| Compound | Space group | System | Theory | E_vac − E_F [eV] |
|---|---|---|---|---|
| holmium beryllium sulfide (Ho₆BeS₅) | #12 | (11-1)-oriented surface | ML-DFT (r2SCAN) | 2.6 |
| In₅Ga₄ intermetallic | #139 | (001)-oriented surface | ML-DFT (r2SCAN) | 4.1 |